Machine-learning estimates, not calculations

P42/n Nb3Si(110) on I4/mmm SrO2(001) / estimated r²SCAN+rVV10 (remark: this method failed a lab check: work of separation) / work of separation (WoS): 7.42 J m-2
cubic TiRu (100) grown on ζ-Fe2N-type W2C (111) / estimated r²SCAN+rVV10 / work of separation (WoS): 4.76 J m-2